Every entry in this file is a machine-learned estimate of what the listed functional would return, not a calculated or measured result. Some random noise has been added.

Question: For zinc-blende GaP containing the Li_i defect and an interstitial Co atom as nearest neighbours, what is the neutral-pair binding energy in surrogate HSE06? Answer: 1.20 eV.
At the surrogate HSE06 level, the pairwise binding energy for Zr occupying one Si site and one Se atom in place of a host C atom in adjacent positions in the 3C-SiC lattice (remark: all defects neutral) is 0.7 eV.
System: the nearest-neighbour configuration of a single As atom replacing P and Ni on the In sublattice in zinc-blende InP; functional: surrogate HSE06; association energy (energy released on pairing, with all species neutral): about 0.1 eV.
The surrogate r2SCAN+rVV10 functional places the relaxed separation work (lower of the values for leaving the impurity on the film or on the substrate) for rock salt-type NbC(001) covered first with Cl at an areal density of 11.4 nm^-2 and then with Ru(0001) (remark: this method has passed no lab check, and failed one on pairs that react) at 1.33 J/m².
Estimated incremental interstitial binding energy for a complex of one vacancy and one B on adjoining lattice sites in silicon after capturing one Ni atom in an interstitial position (remark: all defects neutral) (surrogate HSE06): 3.45 eV.
The surrogate r2SCAN result for the relaxed separation energy per unit area of spinel-type MgAl2O4(001) coated with Ag(111), with a sheet density of 1.4e15 O atoms per cm² at the boundary (remark: not checked against measurements) is 0.2 J/m2.
The predicted relaxed work of separation (cost per unit area of detaching the film, with the impurity on the more favourable face) for the NiAl(110)/ζ-Fe2N-type Mo2C(111) junction incorporating N at an areal density of 11.2 nm^-2 (remark: this method has passed no lab check, and failed one on pairs that react), using surrogate r2SCAN+rVV10, is about 2.3 J/m2.
Surrogate HSE06 puts the complex binding energy (sum of the two neutral formation energies minus that of the neutral pair) for substitutional Co on the Si site next to H on the C sublattice in 4H-SiC at about 2.3 eV.
Density functional theory with surrogate r2SCAN puts the segregation energy per dopant atom for an extra N atom between lattice sites sitting between the Cr3Ga (relaxed from COD 1524415) film and the Si(001) surface (remark: an idealized interface) at about -1.2 eV.
Next is a single H atom replacing Se and a single Nb atom replacing Zn in adjacent positions in the ZnSe lattice, where surrogate HSE06 puts the defect binding energy (pair and separate parts all uncharged, positive means bound) at 1.45 eV.
With the surrogate r2SCAN+rVV10 functional, the relaxed work of adhesion for the interface between Fe(110) and Co2Si-type Ni2Si(210) containing S at 12.9 atoms per nm² (remark: this method has passed no lab check, and failed one on pairs that react) works out to 1.11 J/m2.
With surrogate r2SCAN+rVV10, the work of separation for the Os(0001)/β-gallia-type Ga2O3(100) stack with 2.8 Al atoms per square nanometre between the layers (remark: this method failed a lab check: a work of adhesion's change between two substrates) is about 1.5 J/m2.
